Estimated by a model fitted to DFT

alpha-quartz silicon dioxide, pair made of lithium in an interstitial position and gallium at the oxygen position
functional: surrogate HSE06
binding energy for neutral defects (positive if bound): 5.01 eV

aluminum nitride, pair made of a native nitrogen interstitial and carbon at the nitrogen position
functional: ML-predicted HSE06
binding energy for neutral defects (positive if bound): 2.75 eV

germanium, pair made of nickel in an interstitial position and arsenic at a substitutional site
functional: surrogate HSE06
binding energy for neutral defects (positive if bound): -0.01 eV

alpha-Al2O3 (space group R-3c), Hf on Al's site next to Sn on Al's site
functional: surrogate HSE06
remark: shallow levels aren't counted
(0/+2) thermodynamic transition level above the valence band edge: 4.84 eV

C (space group Fd-3m), Sc migration by the interstitial mechanism, diamond-cubic, charge +3
functional: ML-r²SCAN
migration barrier: 2.49 eV

diamond cubic Si (space group Fd-3m), Ag on Si's site next to a vacancy of Si
functional: ML-estimated HSE06
binding energy for neutral defects (positive if bound): 3.02 eV

m-zirconium dioxide, pair made of nickel in an interstitial position and fluorine in an interstitial position
functional: ML-HSE06
binding energy for (F_i-Ni_i)^-1 formed from F_i^-1 + Ni_i^0 (positive if bound): 0.4 eV

4H-silicon carbide (space group P63mc), migration of the Nb_Si–Va_Si pair, +2 charge state
functional: ML-estimated r²SCAN
migration barrier: 4.84 eV

HfZrO4 (space group Pc), Cr migration by the interstitial mechanism, ordered ferroelectric, charge +4
functional: ML-estimated r²SCAN
migration barrier: 2.29 eV

zinc-blende Si0.5Ge0.5, pair made of oxygen in an interstitial position and selenium at the silicon position, an ordered alloy
functional: ML-HSE06
binding energy for (Se_Si-O_i)^+1 formed from Se_Si^+1 + O_i^0 (positive if bound): 0.19 eV

cubic boron arsenide (space group F-43m), pair made of potassium in an interstitial position and magnesium at the boron position
functional: estimated HSE06
binding energy for Fermi energy at mid-gap (positive if bound): 0.79 eV

gallium(III) nitride, pair made of oxygen in an interstitial position and phosphorus at the nitrogen position
functional: ML-estimated HSE06
binding energy for Fermi energy at the valence band edge (positive if bound): 2.28 eV